Learned estimates of DFT results for materials that may not exist (not first-principles results)

Task: estimate the ML-DFT (r2SCAN) result for TiSi (space group No. 62).
Answer: mean linear thermal expansion at 300 K 8.1 ppm/K

Task: estimate the ML-DFT (r2SCAN) result for Zr₆RhIn₂ (space group No. 189).
Answer: plasma frequency 3.46 eV

Task: estimate the ML-r2SCAN+U result for HfTiMoO₆ (space group No. 102).
Answer: shear modulus 100 GPa

Q: What does ML-r2SCAN+rVV10 with HSE06 band edges give for hexagonal MgB₂(101̄0) deposited on wurtzite-derived Mg₂PN₃(100) (remark: this method failed a lab check)?
A: The electron barrier is 2.98 eV.

Q: What does ML-r2SCAN+rVV10 give for monolayer PdS₂ contacted by NiSi₂(111)?
A: The unrelaxed work of separation is 1.06 J/m².

Q: What does ML-DFT (r2SCAN) give for LaMgZnGa2 (space group I-4m2)?
A: The energy of formation is -0.56 eV per atom.

Task: estimate the ML-DFT (r2SCAN) result for Ra₃Pr₂O₄(O₂)₂ (space group No. 64).
Answer: bulk modulus 85 GPa

Q: What does ML-hybrid DFT (HSE06) give for BaCu₂SnSe₄ (space group No. 29)?
A: The estimated band gap is 1.37 eV.

Q: What does an ML model of a learned potential give for amorphous Sc66La27Se7 oxide?
A: The density is 4.65 g/cm³.

Task: estimate the ML-r2SCAN+U result for AlMo(BO₃)₂ (space group No. 34).
Answer: mean electron mass 4.3 electron masses

Task: estimate the ML-DFT (r2SCAN) result for V3InCuW5 (space group P-3).
Answer: estimated band gap 0.00 eV

Q: What does ML-r2SCAN+U give for SrNiAl₄O₈ (space group No. 160) (evaluated at temperature T = 300 K)?
A: The isotopically pure lattice thermal conductivity is 3.6 W/(m K).